Predictions of a model fitted to DFT

Crystal & Symmetry & Case & Functional & Remark & Result \\
\hline
ScAlSiO5 & Pnma & - & ML-r2SCAN meta-GGA & - & magnetic moment per atom 0.000 μB per atom \\
Al13Zn13Cu7Ni7 & C2 & - & ML-r2SCAN meta-GGA & - & largest intraband plasma frequency 5.18 eV \\
PdRh$_{4}$ZnAl$_{2}$ & P4/mmm & - & ML-r2SCAN meta-GGA & - & largest intraband plasma frequency 4.43 eV \\
Ba2Cu2SbP & P-6m2 & - & ML-r2SCAN meta-GGA & - & volume-normalised absorption cross-section of a small spherical particle in water over 700–1350 nm 1.36 μm²/μm³ \\
BaZrF6 & Cmme & interstitial F, in the growth that favours it most & ML-r2SCAN with HSE06 band edges & further charges may be stable & E$_{form}$ at the VBM (q = -1) 4.12 eV \\
CaIn$_{2}$Te$_{2}$Se$_{2}$ & Cccm & calculated at 300 K & ML-r2SCAN+rVV10 & - & median heat-carrier speed 1.51 km s⁻¹ \\
Fr$_{2}$NbF$_{6}$ & P$\bar{6}$2m & - & ML-HSE06 hybrid DFT & - & normal-incidence reflectivity from ε$_{∞}$ 0.0417 \\
LiTa$_{3}$C$_{2}$S$_{2}$ & R$\bar{3}$m & - & ML-r2SCAN meta-GGA & - & energy of cohesion 6.85 eV atom⁻¹ \\
Ba$_{2}$NdBiO$_{6}$ & C2/m & iron dopant on a neodymium site & ML-r2SCAN with HSE06 band edges & further charges may be stable; 4f levels left out & (+/0) charge transition level below the CBM 2.50 eV \\
Cu(NH2)Cl & Pmma & at 300 K & ML-r2SCAN+rVV10 & - & percentage of lattice thermal conductivity from wave-like tunnelling 7.8 \\
ZrSnO$_{4}$ & I4$_{1}$/a & neutral tin-site vacancy, tin-rich environment & ML-r2SCAN meta-GGA & - & ΔM$_{tot}$ 0.01 μB \\
cesium monoantimonide & P2$_{1}$/c & - & ML-r2SCAN+rVV10 & - & universal elastic anisotropy (A$_{U}$) 1.66 \\